Crystal; Symmetry; Theory; Result
KRb3V3PO12; P-1; ML-r²SCAN; cohesive energy 5.23 eV/atom
Ag2NpCl6; P3m1; ML-r2SCAN+U+rVV10; magnetisation 0.143 T
NiHg4; Im-3m; ML-r²SCAN; Debye temperature 188 K
HfZr5P6; C2/m; ML-r²SCAN; absorption of a small sphere in water (700 to 1350 nm) 8.7 μm²/μm³
K2MnV2O7; P-421m; ML-r2SCAN+U; highest longitudinal phonon frequency at gamma 973 cm-1
Ti3MnV3Fe6O4; C2/c; ML-r²SCAN; absorption of a small sphere in water (400 to 700 nm) 11.3 μm²/μm³
ZnTiWO6; P42nm; ML-r2SCAN+U shifted to the HSE06 gap; onset of direct absorption at 10 per μm 4.25 eV
Pt5CuMg2B2; P4/mbm; ML-r²SCAN; plasmonic quality −ε1/ε2 at 633 nm 0.22